Machine-learning estimates, not calculations

4H-SiC, N on Si's site next to interstitial H by ML-HSE06 (remark: shallow levels aren't counted) -> transition level above valence band (+2/+1) 1.01 eV